# ML estimates

| Crystal | Symmetry | Functional | Elastic constant (C33) [GPa] |
|---|---|---|---|
| Ca4BiSe3 | I4/mmm | ML-DFT (r2SCAN) | 102 |